Estimates from a network trained on simulations for real and hypothetical materials:

With ML-r2SCAN+D3, we obtain for amorphous As63Si18Ge13Te6 (remark: a learned potential made the glass) a ΔEf of -0.04 eV/atom. Calculations on H_i in As2Te3 (space group P21/m) with an ML model of the study of a defect (r2SCAN+rVV10, against HSE06's band edges) (remark: further charges may be stable) yield a defect formation enthalpy at mid-gap EF under the growth conditions most favourable to the defect of 1.46 eV. With ML-HSE06 + spin-orbit coupling, we obtain for the MgS0.9375Se0.0625/GaAs0.25P0.75 heterojunction on ZnS0.5Te0.5(110) (remark: this method failed a lab check) a conduction band offset ΔEc (positive if lower in the first layer) of -0.55 eV. Calculations on a (01-12)-oriented surface of Ta2Si3 (space group R-3m) with ML-r2SCAN+rVV10 yield a γ_surf of 2.03 J m-2. Calculations on the (001) surface of RbBi3Te2I6 (space group P-1) with ML-r2SCAN+rVV10 yield a VBM depth below vacuum of 6.09 eV. With ML-r2SCAN+rVV10 with HSE06 band edges, we obtain for a silver chloride (100)/MgRh2O4(100) stack a valence band offset ΔEv (positive if lower in the substrate) of -0.43 eV. With ML-DFT-r2SCAN, we obtain for Co3Ni4Ir (space group C2/m) a ħω_p of 5.32 eV. Calculations on YAcWO6 (space group P312) with ML-DFT-r2SCAN yield a predicted energy band gap of 3.68 eV. With ML-r2SCAN on a learned potential's paths, we obtain for Si migration by the interstitial mechanism in RuSi (space group P-6m2) (path: the easiest) an Em of 0.83 eV. Calculations on neutral Vac_In in Zr3NiCu2In2Sb (space group Imm2) (In-rich) with ML-DFT-r2SCAN yield an E_form of 3.06 eV. With ML-r2SCAN+rVV10, we obtain for amorphous SnO2-ZnO-MgO (molar ratio 46:44:10) (remark: a learned potential made the glass) an energy of formation of -1.79 eV/atom. With ML-r2SCAN, quasi-harmonic to first order, we obtain for IrPd8 (space group I4/mmm) a r2SCAN-calculated average linear thermal expansivity at room temperature of 11.5 ppm/°C.